Machine-learning estimates, not calculations

formula, symmetry, case, functional, remark, result
C, Fd-3m, complex of substitutional P on the C site and substitutional Te on the C site at nearest-neighbour separation, ML-estimated HSE06, shallow levels aren't counted, +1/0 transition level relative to the CBM (downward) 1.77 eV
monoclinic ZrO2, -, Si atom occupying a Zr site paired with Zn at a Zr site, ML-predicted HSE06, shallow levels aren't counted, +2/+1 level below the conduction band minimum 4.95 eV
4H-SiC, -, Al on Si's site next to Pd on C's site, ML-HSE06, shallow levels aren't counted, energy of the +2/+1 transition below the conduction band bottom 2.8 eV
ferroelectric orthorhombic HfO2, -, Se atom occupying an O site beside Sc on the Hf site, ML-HSE06, shallow levels aren't counted, transition level below conduction band (+7/+5) 5.44 eV